Rough figures, taken from calculations and perturbed at random

{"compound": "SiC", "space_group": "F-43m", "system": "Se migration by the vacancy mechanism, 3C, on Si's site, paired with a vacancy of Si, charge +1, unpaired electrons: 1", "method": "approximate r2SCAN", "long-range migration barrier (in all three dimensions) [eV]": 6.28}
{"compound": "BAs", "space_group": "F-43m", "system": "P hopping via vacancies, zinc-blende, on As's site, paired with a vacancy of As, charge +1", "method": "approximate r2SCAN", "remark": "r2SCAN's barrier changed by +0.53 eV from the smaller supercell to the larger, so it may not be converged in the cell's size; The final single points moved r2SCAN's barrier by -0.16 eV, so it depends on the k-points, or on which electronic state a run finds; In r2SCAN the search met a form with two or more host atoms on other elements' sites, 4.3 eV under the path's top; In r2SCAN a state with 2 unpaired electrons is lower at the lowest form or the saddle, and no path was calculated in it", "migration barrier (in all three dimensions) [eV]": 5.84}